Rough figures, taken from calculations and perturbed at random

Task: estimate the approximate HSE06 result for the Mo_W-V_W pair in 2H-WSe2 (space group P63/mmc).
Answer: charge-neutral pair binding energy 0.09 eV

Task: estimate the approximate HSE06 result for a B_Si substitution paired with a Mn interstitial in diamond cubic Si (space group Fd-3m).
Answer: binding energy, neutral complex from neutral partners 1.98 eV

Task: estimate the approximate HSE06 result for F on O's site next to interstitial H in ZrSiO4 (space group I41/amd) (remark: the host may rearrange around F_O(-1)).
Answer: binding energy (Fermi level at the host's own trapped electron's level) -0.08 eV

Q: What does approximate HSE06 give for the Ti_Mo-V_Mo pair in bulk 2H-MoS2?
A: The complex binding energy for total charge -2 is 0.8 eV.

Task: estimate the approximate HSE06 result for C on O's site next to Ti on Hf's site in HfZrO4 (space group Pc) (an ordered alloy).
Answer: defect-pair binding energy for C_O(+2) + Ti_Hf(0) → C_O–Ti_Hf(+2) 1.53 eV

Task: estimate the approximate HSE06 result for a complex of Mg occupying one Al site and Si at a site normally held by Al at nearest-neighbour separation in rhombohedral LaAlO3 (space group R-3c).
Answer: binding energy (positive if they attract) (Mg_Al(-1) + Si_Al(+1) → Mg_Al–Si_Al(0)) -0.01 eV

Task: estimate the approximate HSE06 result for Be on the In sublattice immediately neighbouring the Be_In substitutional defect in zinc-blende InP (space group F-43m) (remark: the host may rearrange around Be_In–Be_In(0)).
Answer: binding energy with pair and constituents neutral -0.02 eV

Task: estimate the approximate HSE06 result for the first-neighbour pair formed by C on the N sublattice and the Ca-on-Al substitution in wurtzite AlN.
Answer: binding energy (positive if they attract) (C_N(0) + Ca_Al(-1) → C_N–Ca_Al(-1)) 0.96 eV

Q: What does approximate HSE06 give for the N vacancy paired with the Si_Ga substitutional defect at nearest-neighbour distance in wurtzite GaN (remark: Si_Ga–v_N(+4) may not be converged)?
A: The binding energy of the pair in charge state +4 is -2.01 eV.

Task: estimate the approximate HSE06 result for a single P atom replacing Ge next to Hf at a site normally held by Ge in α-quartz GeO2 (space group P3121).
Answer: binding energy of the neutral pair 0.32 eV

Task: estimate the approximate HSE06 result for the Zn monovacancy paired with an empty Zn lattice site at nearest-neighbour distance in InGaZnO4 (space group P2/m) (an ordered alloy) (remark: v_Zn–v_Zn(-4) may not be converged; v_Zn–v_Zn can rearrange into a lower defect).
Answer: binding energy of the complex formed via v_Zn(-2) + v_Zn(-2) → v_Zn–v_Zn(-4) -1.39 eV

Q: What does approximate HSE06 give for Al on La's site next to N on O's site in hexagonal La2O3?
A: The neutral-state association energy is 0.03 eV.

Q: What does approximate HSE06 give for germanium at an indium site paired with a fluorine atom at an interstitial site in bixbyite In2O3 (remark: Ge_In–F_i can rearrange into a lower defect; F_i can rearrange into a lower defect)?
A: The binding energy, neutral complex from neutral partners is 2.05 eV.

Task: estimate the approximate HSE06 result for a single Ag atom replacing Zn paired with the V_Zn defect at nearest-neighbour distance in wurtzite ZnO.
Answer: binding energy (positive if they attract) (Ag_Zn(0) + v_Zn(+1) → Ag_Zn–v_Zn(+1)) 0.03 eV

Task: estimate the approximate HSE06 result for the nearest-neighbour configuration of Ga substituting for Zr and a single N atom replacing O in monoclinic ZrO2.
Answer: charge-conserving binding energy for Ga_Zr(-1) + N_O(-1) → Ga_Zr–N_O(-2) 0.05 eV

Task: estimate the approximate HSE06 result for a complex of Al at a site normally held by Hf and Ta on the Hf sublattice at nearest-neighbour separation in polar orthorhombic HfO2 (remark: the host may rearrange around Al_Hf(+1)).
Answer: binding energy at E_F = the host's own trapped hole's level 0.24 eV

Q: What does approximate HSE06 give for the N_O-N_O complex in α-Al2O3?
A: The binding energy (attraction positive) for N_O(0) + N_O(0) → N_O–N_O(0) is 1.15 eV.

Task: estimate the approximate HSE06 result for F at a site normally held by O with one F atom in place of a host O atom as its nearest neighbour in anatase TiO2.
Answer: binding energy when E_F lies at mid-gap -0.15 eV

Task: estimate the approximate HSE06 result for Zn on the Ga sublattice adjacent to S substituting for As in zinc-blende GaAs.
Answer: reaction energy gain for S_As(+1) + Zn_Ga(-1) → S_As–Zn_Ga(0) 0.75 eV

Q: What does approximate HSE06 give for a vacant oxygen site beside an oxygen vacancy in bixbyite Y2O3?
A: The binding energy with pair and constituents neutral is 0.62 eV.

Q: What does approximate HSE06 give for a vacancy of Ge next to interstitial F in diamond-cubic Ge (space group Fd-3m)?
A: The fixed-charge binding energy for v_Ge(-1) + F_i(+1) → v_Ge–F_i(0) is 1.74 eV.

Q: What does approximate HSE06 give for substitutional N on the O site adjacent to one Zn atom in place of a host Sn atom in tetragonal rutile SnO2 (remark: N_O–Zn_Sn(+5) may not be converged; N_O(+5) can rearrange into a lower defect; N_O(+5) may not be converged; the host may rearrange around N_O(+5); the host may rearrange around Zn_Sn(+2))?
A: The equilibrium binding energy at the valence band's top is 4.58 eV.

Task: estimate the approximate HSE06 result for the first-neighbour pair formed by a vacant Sc site and an empty O lattice site in C-type Sc2O3.
Answer: binding energy with pair and constituents neutral 5.9 eV

Task: estimate the approximate HSE06 result for a vacancy of Zn next to a vacancy of Zn in zinc-blende ZnTe (remark: v_Zn–v_Zn can rearrange into a lower defect).
Answer: association energy for v_Zn(-2) + v_Zn(-2) → v_Zn–v_Zn(-4) -1.18 eV